Machine-learning estimates, not calculations

Formula  Functional  Remark  Work of separation W_sep [J/m²]
Al(111)–Al-terminated 211 MAX-structured Ti2AlN(0001) interface  ML-predicted r2SCAN+rVV10  this method has passed no lab check, and failed one on pairs that react  2.1
Pbcn W2C(010) on Pa-3 MgTe2(110)  ML-predicted r2SCAN+rVV10  this method failed a lab check: work of separation  2.3
NbB2(0001) (P6/mmm) on SrAs(10-10) (P-62m)  ML-predicted r2SCAN+rVV10  this method failed a lab check: work of separation  2.4
Ca(100) (Fm-3m) on HfRu(111) (Pm-3m)  ML-predicted r2SCAN+rVV10  -  2.7
Ti2N(210) (P42/mnm) on Ir3Si4(100) (Pnma)  ML-predicted r2SCAN+rVV10  -  4
R-3m Ba2PCl(10-14) on P42/mnm SnO2(110)  ML-predicted r2SCAN+rVV10  -  1.4
Rh2P(111) (Fm-3m) on CuSe2(010) (Pnnm)  ML-predicted r2SCAN+rVV10  -  1.5
Bi2Ir2O7(110) (Fd-3m) on VTc(110) (Pm-3m)  ML-predicted r2SCAN+rVV10  -  3.7
HfN(100) (Fm-3m) on Ra(110) (Im-3m)  ML-predicted r2SCAN+rVV10  -  0.7
Pd7Se2(10-1) (P21/c) on Cr5B3(101) (I4/mcm)  ML-predicted r2SCAN+rVV10  -  4
LaSb(100) (Fm-3m) on SiC2N4(110) (Pn-3m)  ML-predicted r2SCAN+rVV10  this method failed a lab check: work of separation  0.4
BaHBr(001) (P4/nmm) on ZnSe(100) (F-43m)  ML-predicted r2SCAN+rVV10  -  0.2
FeSn(20-21) (P6/mmm) on Os(10-11) (P63/mmc)  ML-predicted r2SCAN+rVV10  -  4.2
SiS2(100) (Ibam) on Si2N2O(100) (Cmc21)  ML-predicted r2SCAN+rVV10  -  1.1
C2/c CaGa4O7(20-1) on C2/m Ga4GeO8(20-1)  ML-predicted r2SCAN+rVV10  -  0.7
Mo(100) (Im-3m) on CoSn2(101) (I4/mcm)  ML-predicted r2SCAN+rVV10  -  3.5
NdSe(100) (Fm-3m) on Sb2TeSe2(0001) (R3m)  ML-predicted r2SCAN+rVV10  this method failed a lab check: work of separation  0.7
Fm-3m Au(110) on Pm-3m BaMoO3(100)  ML-predicted r2SCAN+rVV10  -  1.5
HfTe3(001) (P21/m) on Cu6Sn5(001) (C2/c)  ML-predicted r2SCAN+rVV10  -  0.8
Ni(001)–wurtzite-structured GaN(10−10) interface  ML-predicted r2SCAN+rVV10  this method failed its lab check  2.8
P21/m TaS3(10-2) on P3121 Se(10-10)  ML-predicted r2SCAN+rVV10  this method failed a lab check: work of separation  0.2
MgB2(10-11) (P6/mmm) on HfRu(100) (Pm-3m)  ML-predicted r2SCAN+rVV10  -  4
UO3(110) (Pm-3m) on GaAs(110) (F-43m)  ML-predicted r2SCAN+rVV10  -  1.1
HfRu(110) (Pm-3m) on NbIr3(110) (Pm-3m)  ML-predicted r2SCAN+rVV10  -  5.2
FeAl6(100) (Cmcm) on VTc(100) (Pm-3m)  ML-predicted r2SCAN+rVV10  -  5.1
HfTe5(010) (Cmcm) on TaN(10-11) (P-6m2)  ML-predicted r2SCAN+rVV10  -  2.1
MoN(11-20) (P63mc) on RhTe(10-10) (P63/mmc)  ML-predicted r2SCAN+rVV10  -  1.6
LaPd3(100) (Pm-3m) on Li3N(10-10) (P6/mmm)  ML-predicted r2SCAN+rVV10  this method failed a lab check: work of separation  1.6
MoO2(101) (P42/mnm) on SrTiO3(110) (Pm-3m)  ML-predicted r2SCAN+rVV10  this method failed a lab check: work of separation  1.3
BiAlO3(11-20) (R3c) on GdScO3(100) (Pnma)  ML-predicted r2SCAN+rVV10  -  3
NbSi2(10-10) (P6222) on Sc2Si2O7(010) (C2/m)  ML-predicted r2SCAN+rVV10  this method failed a lab check: work of separation  1.7
I4/mcm Co2B(211) on P4/nmm BiOF(001)  ML-predicted r2SCAN+rVV10  this method failed a lab check: work of separation  0.9